| compound | space group | system | functional | remark | result |
|---|---|---|---|---|---|
| cubic PrMg(110)/orthorhombic Ca2Si(001) interface | - | - | ML-r2SCAN+rVV10 with HSE06 band edges | this method failed a lab check; 4f levels left out | n-type Schottky barrier 0.36 eV |
| RbBS2O8 | P-3m1 | - | ML-hybrid DFT (HSE06) | - | high-frequency dielectric constant ε∞ 2.20 |
| SnCdCu2Te3S | P-1 | - | ML-r2SCAN+rVV10 | - | conduction-band effective mass 0.162 m0 |
| glassy Se-Ge-In (35 at.% Ge and 16 at.% In, balance Se) | - | - | ML-r2SCAN+rVV10 | a learned potential made the glass | Young's modulus 34.2 GPa |
| CsVSe2O8 | P2_12_12_1 | - | ML-r2SCAN+U | - | effective mass of a hole (m*h) 11.4 m0 |
| ordered Cd0.75Hg0.25Se | I-42m | (101) face | ML-r2SCAN+rVV10 | - | surface energy γ 0.48 J/m² |
| TiSi2 on SiGe(001) | - | - | ML-r2SCAN with HSE06 band edges | this method failed a lab check | n-type Schottky barrier 0.64 eV |
| LiPd2Tl | I4/mmm | (112) surface | ML-DFT (r2SCAN) | - | r²SCAN adsorption energy of S -1.30 eV |
| AlCdLi2 | Pmma | (111) face | ML-DFT (r2SCAN) | - | surface energy γ 0.75 J/m² |
| ZnS2 (zinc disulfide) | Pa-3 | - | ML-hybrid DFT (HSE06) | - | high-frequency dielectric constant ε∞ 6.79 |
| Al2Ni5Rh | Pbam | (041) face | ML-DFT (r2SCAN) | - | vacuum work function 4.80 eV |
| Cu2SiSe3 | Cc | Mn_Cu center, in the growth limit that most favours this defect | ML-r2SCAN with HSE06 band edges | further charges may be stable | formation energy for EF in the middle of the band gap 0.79 eV |